GaIr2Rh6 [C2/m] by ML-r2SCAN => predicted band gap 0.00 eV